Estimates, from a fitted model

For each compound: ML-estimated elastic constant c44 [GPa]; ML-estimated highest phonon frequency [THz]; ML-estimated Debye temperature [K]
Br₁₈K₆Re₂S: 7.4 9.41 130
Mn₂Si: 105 12.5 554
Cl₃CsZn (Pm3̄m, No. 221): 14.7 6.68 209
KNaCl2: 9.0 5.52 268
Nb₀.₉₂Ti₀.₀₈C₀.₉₆₄: 192 19.0 787
CoMg₀.₆Nb₀.₄O₃: 87 22.8 563
IPd0.69Cu0.31: 11.6 6.24 142
C₃Cs: 2.86 72.2 169